Within ML-r2SCAN+rVV10, Pt₂Mg₂Y (space group I4/mmm, no. 139) is found to have a bulk modulus of 99 GPa.